Estimated by a model fitted to DFT

monoclinic zirconia, arsenic at the zirconium position paired with copper at the zirconium position / estimated hybrid DFT (HSE06) (remark: shallow levels aren't counted) / transition level above valence band (-1/-2): 2.81 eV
hexagonal lanthanum oxide (P-3m1), silicon at the lanthanum position paired with tellurium at the oxygen position / ML-estimated hybrid DFT (HSE06) / binding energy (positive if they attract) (Si_La(+1) + Te_O(0) → Si_La–Te_O(+1)): 1.46 eV
hafnium oxide (Pca21), phosphorus at the hafnium position paired with hydrogen in an interstitial position / ML-estimated hybrid DFT (HSE06) / binding energy (positive if they attract) (Fermi level at the host's own trapped hole's level): 0.61 eV
h-BN (P63/mmc), vacancy of N next to interstitial Na / ML-estimated hybrid DFT (HSE06) (remark: shallow levels aren't counted) / transition level above valence band (0/-1): 5.28 eV
YAG (Ia-3d), interstitial molybdenum (Mo(i)) diffusion, garnet, neutral / ML-hybrid DFT (HSE06) / migration barrier: 1.17 eV
aluminum nitride, vacancy-mediated tellurium diffusion on the nitrogen sublattice, neutral / ML-estimated hybrid DFT (HSE06) / migration barrier: 5.12 eV
diamond (carbon), substitutional arsenic atom paired with a substitutional chlorine atom / surrogate hybrid DFT (HSE06) / binding energy (positive if they attract) (As_C(0) + Cl_C(-1) → As_C–Cl_C(-1)): 4.67 eV
cadmium telluride, iodine at the tellurium position paired with beryllium in an interstitial position / estimated hybrid DFT (HSE06) (remark: shallow levels aren't counted) / transition level below conduction band (+3/+1): 0.5 eV
alpha-quartz silica, copper in an interstitial position paired with vanadium in an interstitial position / estimated hybrid DFT (HSE06) (remark: shallow levels aren't counted) / transition level above valence band (0/-1): 6.93 eV
cubic yttrium oxide, boron at the yttrium position paired with nitrogen at the oxygen position / surrogate hybrid DFT (HSE06) / binding energy (positive if they attract) (between neutral defects): 0.85 eV
alpha-quartz GeO2 (P3121), vacancy of O next to interstitial Li / estimated hybrid DFT (HSE06) / binding energy (positive if they attract) (between neutral defects): 0.49 eV
gallium nitride, titanium at the gallium position paired with nickel in an interstitial position / surrogate hybrid DFT (HSE06) (remark: shallow levels aren't counted) / transition level above valence band (+2/+1): 1.21 eV
magnesium oxide, calcium at the magnesium position paired with a magnesium vacancy / ML-estimated hybrid DFT (HSE06) (remark: shallow levels aren't counted) / transition level above valence band (-1/-2): 1.28 eV
α-alumina, strontium at the aluminum position paired with copper in an interstitial position / ML-estimated hybrid DFT (HSE06) / binding energy (positive if they attract) (Sr_Al(-1) + Cu_i(+1) → Sr_Al–Cu_i(0)): 0.71 eV
HZO (Pc), beryllium at the hafnium position paired with strontium at the hafnium position, an ordered alloy / estimated hybrid DFT (HSE06) (remark: shallow levels aren't counted) / transition level above valence band (0/-1): 1.35 eV
zinc-blende GaAs (F-43m), C on Ga's site next to interstitial N / ML-hybrid DFT (HSE06) / binding energy (positive if they attract) (C_Ga(+1) + N_i(-1) → C_Ga–N_i(0)): 1.67 eV
germanium, substitutional aluminum atom paired with a substitutional indium atom / ML-estimated hybrid DFT (HSE06) / binding energy (positive if they attract) (Al_Ge(-1) + In_Ge(-1) → Al_Ge–In_Ge(-2)): -0.64 eV
alpha-tin monoxide (P4/nmm), germanium at the tin position paired with a tin vacancy / ML-estimated hybrid DFT (HSE06) / binding energy (positive if they attract) (Ge_Sn(0) + v_Sn(-2) + h⁺ → Ge_Sn–v_Sn(-1)): 0.24 eV
silicon, cobalt in an interstitial position paired with vanadium in an interstitial position / estimated hybrid DFT (HSE06) / binding energy (positive if they attract) (Fermi level at the valence band's top): -0.37 eV
silicon carbide (P63mc), interstitial chromium (Cr(i)) diffusion, 4H, +3 charge state / surrogate DFT (r2SCAN) / migration barrier: 3.08 eV
beta-silicon nitride (P63/m), silver at the silicon position paired with a nitrogen vacancy / surrogate hybrid DFT (HSE06) / binding energy (positive if they attract) (Fermi level at the conduction band's bottom): -0.61 eV
beta-gallium oxide, nitrogen at the oxygen position paired with phosphorus at the oxygen position / ML-estimated hybrid DFT (HSE06) (remark: shallow levels aren't counted) / transition level above valence band (+2/0): 2.36 eV
2H-WSe2 (P63/mmc), Re on W's site next to interstitial Mn / ML-hybrid DFT (HSE06) / binding energy (positive if they attract) (Re_W(+1) + Mn_i(+1) → Re_W–Mn_i(+2)): 0.23 eV
GaSb (F-43m), Ti migration by the vacancy mechanism, zinc-blende, on Ga's site, paired with a vacancy of Ga, charge +1 / surrogate hybrid DFT (HSE06) / migration barrier: 1.82 eV